Estimates, from a fitted model

For each compound: ML-estimated average atomic volume [Å³]; ML-estimated melting temperature T_m [K]; ML-estimated Debye characteristic temperature [K]; ML-estimated enthalpy of formation [eV/atom]; ML-estimated bulk modulus [gigapascals]
Al2H4Zr2P2O9F2 11.8, 1232, 502, -2.6, 74
Rh6Ga32Se21 20, 1078, 256, -0.62, 68
orthorhombic PrMgNi (Pnma) 22, 1001, 231, -0.25, 52
CeCuSeO 17.6, 1835, 262, -2.2, 84
triclinic ErP4ClO12 (P-1) 14.3, 1028, 392, -2.6, 44.9
InAu2.91Ru0.09 17.8, 939, 147, -0.12, 125
TmP (thulium phosphide) 22, 2935, 345, -1.7, 99
Ca5Mg9VP3N8 15.0, 1675, 552, -1.0, 87
monoclinic Pb2LaBaO6 (P21/c) 15.8, 1719, 325, -2.2, 117
Cs2Fe4Pb4O15 16.0, 1366, 258, -1.4, 71
K6Hf2S6O 28, 1209, 211, -1.8, 24.8
Rb3BSb4O13 14.8, 1371, 385, -1.9, 96
SrC1.98Ti0.02N2O2 12.2, 1042, 368, -1.3, 52
C8H8Mn3K2O16 (P-1) 11.8, 671, 335, -1.3, 31.4
Sc2V3H3O9 9.8, 1718, 546, -2.6, 137
Si2H3Zn2Cl5 21, 391, 205, -0.9, 13.1